Approximate values from a learned model (not simulated directly):

## CaSc₃Te₆ (space group C2/m)
ML-PBEsol results
formation energy per atom: -1.22 eV per atom

## MnAlCrS4 (space group Imma)
ML-r2SCAN results
remark: without LO-TO splitting
highest-frequency Γ mode without LO–TO splitting: 409 1/cm

## In(101)/C-terminated W₂C(110)
ML-r2SCAN+rVV10 results
remark: this method failed a lab check
W_sep: 1.75 J/m^2

## fluorite-type PtIn₂(110) on an orthorhombic InGaN₂(100) [wurtzite (11-20)] substrate
ML-r2SCAN+rVV10 with HSE06 band edges results
remark: this method failed a lab check
electron barrier height: 0.22 eV

## HfSi₁₅C₁₆(0001) (space group P3m1)
ML-RPBE results
energy of adsorption of CO (GGA-RPBE): -1.42 eV

## In0.3125Ga0.6875As/MgS0.5625Te0.4375 on InP(110)
ML-HSE06+SOC results
remark: this method failed a lab check
electron barrier from In₀.₃₁₂₅Ga₀.₆₈₇₅As into MgS₀.₅₆₂₅Te₀.₄₃₇₅: 1.26 eV

## AmV₂(P₂O₇)₂ (space group C2/m)
ML-r2SCAN+U results
B0: 93 GPa

## Al3Cr3RhAuF24 (space group P-1), (010) surface, from the bulk band edges
ML-HSE06 results
VBM depth below vacuum: 9.63 eV

## C₂₈H₂₆Zr₂N₄O₁₀ (space group Cc)
ML-r2SCAN+rVV10 results
B0: 18.1 GPa

## 1L SnS on a Pb(110) electrode
ML-r2SCAN+rVV10 results
unrelaxed W_sep: 0.48 J/m^2

## Ba₂Ge (space group Pnma), N substituting for Ge
ML-DD-RSH-CAM results
remark: further charges may be stable
(+/0) CTL above the VBM: 0.23 eV

## Ca₃Al₃SbSi₂O₁₄ (space group P321), vacancy on the Sb sublattice
ML-r2SCAN with HSE06 band edges results
remark: further charges may be stable
(0/-) CTL above the VBM: 2.05 eV